| Crystal | Symmetry | System | Functional | Remark | Result |
|---|---|---|---|---|---|
| monoclinic C4H8N2O3 | No. 14 | - | ML-r2SCAN+rVV10 | - | effective mass of electrons 5.6 m₀ |
| Os(0001) coating on Y2SiO5(−111) (X2 oxyorthosilicate structure) | - | - | ML-r2SCAN+rVV10 | this method failed a lab check | ideal work of separation 1.27 J m-2 |
| Ga–Sb–Te–S glass (28 at.% Ga, 5 at.% Sb, 28 at.% Te and 39 at.% S) | - | - | ML-r2SCAN+D3 | a learned potential made the glass | per-atom formation energy -0.40 eV per atom |
| trigonal Cs2Mg2Hg2Se5 | No. 152 | selenium interstitial | ML-r2SCAN+rVV10 with HSE06 band edges | further charges may be stable | ε(+1/0) − E_v 0.48 eV |